# Output of a DFT surrogate (not first-principles results)

| Compound | Space group | System | Method | Surface energy [J/m²] |
|---|---|---|---|---|
| Ca-La-Ir-Zn compound CaLaIrZn | Amm2 | (001) surface plane | ML-r²SCAN | 0.65 |
| manganese tantalum oxide Mn3Ta7O20 | Cmmm | (131) surface plane | ML-r²SCAN | 1.08 |
| lutetium indium gallium oxide LuInGa2O6 | R3 | (0001) surface plane | ML-r²SCAN | 1.23 |
| (100)-oriented Cs5Ac5Ta6Nb4O35 surface | P4 | - | ML-r²SCAN | 0.61 |
| Fe-Cu-Ga compound Fe3Cu2Ga | P-3m1 | (01-11) surface plane | ML-r²SCAN | 1.97 |
| Zr3TaC4 | R-3m | (01-18) surface | ML-r²SCAN | 1.64 |
| BeSrSn2Sb4 | I-42m | (102) surface | ML-r2SCAN+rVV10 | 0.56 |
| LaNi7Ta8C16 | P-1 | (132) surface | ML-PBEsol | 1.62 |